A fitted model's guesses for possibly hypothetical materials (not first-principles results):

## LuMoN3 (C2/c, no. 15)
ML-r2SCAN results
electronic permittivity: 7.35

## (0 1 0) MgSO4·2H2O surface (C2/c, no. 15)
ML-r2SCAN+rVV10 results
ionization energy: 7.50 eV

## RbBaLi6TlCl11 (Cm)
ML-r2SCAN+rVV10 results
energy of formation: -2.05 eV/atom

## Td-MoTe2/single-layer WSi2N4 contact
ML-r2SCAN+rVV10 with HSE06 band edges results
remark: this method failed a lab check
electron barrier: 1.68 eV

## amorphous Sc0.44Pb0.25Ge0.23Zr0.08O1.53
ML-r2SCAN results
remark: a learned potential made the glass
static dielectric constant: 17.7

## La8Sn16Pd3Pt3 (Pm)
ML-r2SCAN+rVV10 results
plasma frequency: 2.83 eV

## YAg2SbS4 (P2/m, no. 10), antimony-site silicon
ML-DD-RSH-CAM results
remark: further charges may be stable
transition level above valence band (0/-1): 0.54 eV

## Ba4Ta3ZnCu (C2/m), (001) surface
ML-r2SCAN results
work function: 2.41 eV